Surrogate-model predictions (not simulated directly).

compound  symmetry  theory  electron Fröhlich coupling constant
Ca₁₈GeO₄₁Si₂Tc  P2₁/c  ML-r2SCAN meta-GGA  8.0
Mg3(BO3)2  R-3c  ML-r2SCAN+rVV10 and r2SCAN  2.14
Be2TiO4  R-3  ML-r2SCAN meta-GGA  5.8
Ba2Ge2Te2Br2O5  Pnma  ML-r2SCAN+rVV10 and r2SCAN  3.9
Ba₆Br₁₉HMg₄  C2/m  ML-r2SCAN meta-GGA  5.2
F₁₂KMg₄Rb₃  P1  ML-r2SCAN meta-GGA  4.6
Sr5Ca4MgTe10  P2/m  ML-r2SCAN+rVV10 and r2SCAN  1.42
KLaP4O12  P21  ML-r2SCAN meta-GGA  16.2
MnPdS  P2₁3  ML-r2SCAN meta-GGA  0.54
Ca5Al2As6  Pbam  ML-r2SCAN+rVV10 and r2SCAN  0.63
B2 BrK  -  ML-r2SCAN+rVV10 and r2SCAN  3.10
GaO₉WY₃  P1̄  ML-r2SCAN meta-GGA  5.4